Calculated results with some random noise added

cubic GaP, Cd on Ga's site next to interstitial H; approximate HSE06; E_B (neutral): 2.69 eV
β-Si3N4, silicon atom occupying a nitrogen site beside a P_Si substitution; approximate HSE06 (remark: P_Si–Si_N(+2) can rearrange into a lower defect; the host may rearrange around P_Si–Si_N(+2); P_Si–Si_N can rearrange into a lower defect); binding energy (positive if they attract) (P_Si(+1) + Si_N(+1) → P_Si–Si_N(+2)): 0 eV
3C-SiC, nearest-neighbor pair of a V_Si vacancy and a B atom occupying a Si site; approximate HSE06 (remark: B_Si–v_Si can rearrange into a lower defect; v_Si can rearrange into a lower defect); binding energy for B_Si(-1) + v_Si(0) → B_Si–v_Si(-1): 0.38 eV
wurtzite AlN [P63mc], Y_Al-V_N complex; approximate HSE06; complex binding energy for total charge +1: 0.77 eV
monoclinic ZrO2, Ca at a Zr site next to Y in place of one Zr atom; approximate HSE06 (remark: the host may rearrange around Ca_Zr–Y_Zr(0); the host may rearrange around Ca_Zr(0)); binding energy in the neutral charge state: 1.45 eV
InGaZnO4 [P2/m], nearest-neighbor pair of a Li_Zn substitution and an Al_Zn substitution, an ordered alloy; approximate HSE06; charge-conserving binding energy for Al_Zn(+1) + Li_Zn(0) → Al_Zn–Li_Zn(+1): 0.11 eV
2H-MoS2 [P63/mmc], P at a site normally held by S and Ti substituting for Mo side by side; approximate HSE06; binding energy for P_S(-1) + Ti_Mo(-1) → P_S–Ti_Mo(-2): -0.61 eV
α-Al2O3, V_Al vacancy next to an extra, interstitial H atom; approximate HSE06 (remark: the host may rearrange around v_Al–H_i(-4); v_Al–H_i(-4) may not be converged; v_Al can rearrange into a lower defect); binding energy (positive if they attract) (v_Al(-3) + H_i(-1) → v_Al–H_i(-4)): -1.32 eV
alpha-quartz SiO2 [P3221], C_O-P_Si pair; approximate HSE06; neutral binding energy: 3.18 eV
diamond-cubic Ge, 1NN complex of In on the Ge sublattice with Bi on the Ge sublattice; approximate HSE06; binding energy (positive if they attract) (Bi_Ge(+1) + In_Ge(-1) → Bi_Ge–In_Ge(0)): 0.52 eV
zinc-blende InP, complex of Se substituting for P and Si substituting for In at nearest-neighbour separation; approximate HSE06; pair binding energy for a Fermi level at the conduction band's bottom: -0.2 eV
rutile SnO2 [P42/mnm], missing O atom paired with a vacant Sn site; approximate HSE06 (remark: v_O–v_Sn can rearrange into a lower defect; v_Sn can rearrange into a lower defect); complex binding energy, v_O(+1) + v_Sn(-3) → v_O–v_Sn(-2): 4.34 eV